Calculated results with some random noise added

Within approximate HSE06, the C_Si substitutional defect adjacent to a single Al atom replacing Si in beta-SiC is found to have a location of ε(+1/0) above the valence band edge of -0.28 eV.

A single Li interstitial in the first coordination shell of C substituting for O in monoclinic HfO2 was studied in approximate HSE06, where its (+1/0) level measured from the valence band maximum equals 2.39 eV.

Sn on Si's site next to interstitial H in silicon was studied in approximate HSE06, where its position of the +1/-1 level above the VBM equals 0.53 eV.

Within approximate HSE06, a lithium atom at an interstitial site beside carbon replacing an oxygen atom in α-quartz SiO2 (remark: the host may rearrange around C_O–Li_i(+3); C_O–Li_i(+3) may not be converged; C_O–Li_i(+1) is lower with its parts further apart) is found to have an energy of the +3/+1 transition above the valence band top of 1.4 eV.

Within approximate HSE06, phosphorus on the nitrogen site beside fluorine at a nitrogen site in wurtzite GaN (space group P63mc) is found to have a +2/0 level relative to the VBM of 2.47 eV.